# Predictions of a model fitted to DFT for known or invented materials

- Zr-Mo-Ga compound ZrMoGa4 [No. 12]: ML-r²SCAN shear modulus μ 78 GPa
- Ca3Si2Te5Pt5 [No. 12]: ML-r²SCAN shear modulus μ 20.8 GPa
- titanium indium bismuth nitride (Ti6In2Bi9N4) [No. 87]: ML-r²SCAN shear modulus μ 17.1 GPa
- SrLaSbS4 [No. 4]: ML-r²SCAN shear modulus μ 21.0 GPa